A fitted model's guesses for real and hypothetical materials (not calculations):

Zr$_2$Ru$_3$Sb$_2$ (space group R3m, no. 160), (10$\bar{1}$4) facet by ML-DFT-r2SCAN -> ionization potential 3.82 eV
BaB$_2$C$_4$ (space group P$\bar{6}$, no. 174), (12$\bar{3}$1) facet by ML-DFT-r2SCAN -> ionization potential 2.72 eV